cubic V₃Sb(111)/trigonal BiPO₄(0001) junction, fit 3 by ML-r2SCAN+rVV10 (remark: this method failed a lab check) => ideal work of separation 3.10 J m-2